Rough figures, taken from calculations and perturbed at random

According to approximate HSE06, Al on Ti's site next to Mg on Ti's site in rutile TiO2 (P42/mnm) (remark: sensitive to the host's soft mode) has an Eb for neutral defects (> 0 is attractive) of 0.37 eV.
According to approximate HSE06, C on Si's site next to interstitial F in alpha-quartz SiO2 (P3221) (remark: some electrons of C_Si–F_i(-3) may be the host's own; C_Si–F_i(-3) may not be converged; C_Si–F_i can rearrange into a lower defect) has a charge-state transition level (-2/-3) referenced to the VBM of 7.17 eV.
According to approximate HSE06, the C–N complex (C_S–N_S) in 2H-MoS2 (No. 194) has an Eb for n-type limit, EF = Ec (> 0 is attractive) of -0.12 eV.
According to approximate HSE06, the C–Mg complex (C_N–Mg_B) in c-BN has a charge-state transition level (-1/-2) referenced to the VBM of 4.21 eV.